Surrogate-model predictions

{"formula": "C", "sg": "Fd-3m", "case": "Ag interstitial with charge +1, diamond-cubic", "xc": "ML-r2SCAN", "migration barrier [eV]": 2.48}
{"formula": "zinc-blende GaAs", "case": "nearest-neighbour pair of the Si_Ga substitutional defect and Se occupying one As site", "xc": "ML-predicted HSE06", "remark": "shallow levels aren't counted", "+2/0 ionization level above the VBM [eV]": 1.11}
{"formula": "SiC", "sg": "F-43m", "case": "Zn migration by the interstitial mechanism, 3C, charge 0", "xc": "ML-r2SCAN", "energy barrier for diffusion (excluding formation) [eV]": 1.53}
{"formula": "zinc-blende BAs", "case": "nearest-neighbor pair of Ti substituting for B and C replacing a B atom", "xc": "surrogate HSE06", "neutral-state association energy [eV]": 0.52}
{"formula": "β-Ga2O3", "case": "Ca substituting for Ga next to substitutional Nb on the Ga sublattice", "xc": "ML-estimated HSE06", "E_B (neutral) [eV]": 3.37}
{"formula": "hexagonal GaN", "case": "complex of an interstitial Fe atom and As at a site normally held by N at nearest-neighbour separation", "xc": "surrogate HSE06", "pair binding energy at total charge +2 [eV]": 0.5}
{"formula": "quartz-type GeO2", "case": "Hf in place of one Ge atom next to a Zn atom occupying a Ge site", "xc": "surrogate HSE06", "complex binding energy for total charge +1 [eV]": 0.67}
{"formula": "SnO", "sg": "P4/nmm", "case": "Fe migration by the interstitial mechanism, tetragonal, charge +2", "xc": "ML-r2SCAN", "activation energy for migration [eV]": 0.67}